## Ca4Ta2O9 [Pbcn, orthorhombic]
ML-r2SCAN, averaged at 300 K, over all directions results
mean hole mass: 9.3 mₑ

## Cs6InAgTe4Se [P1, triclinic]
ML-r2SCAN+rVV10 results
hole mass: 5.6 m_e

## C8H20N2O2Sn [P-1, triclinic]
ML-r2SCAN+rVV10 results
hole mass: 7.3 m_e

## Na2RbRuCl6 [P-1, triclinic]
ML-r2SCAN+rVV10 results
hole mass: 11.5 m_e